# Estimates from a network trained on simulations for materials that may not exist (not first-principles results)

| crystal | space group | theory | remark | result |
|---|---|---|---|---|
| Au3Ni on amorphous HfO2 | - | ML-r2SCAN meta-GGA | a learned potential made the glass | work of separation W_sep without relaxation 0.89 J/m^2 |
| GaVO4(100) slab | I41md | ML-r2SCAN+U | - | valence band maximum below the vacuum level 7.61 eV |